Machine-learning estimates, not calculations

m-hafnia, nearest-neighbor Fe_Hf–C_O pair
functional: surrogate HSE06 hybrid DFT
remark: shallow levels aren't counted
(4-/3-) CTL above the VBM: 4.39 eV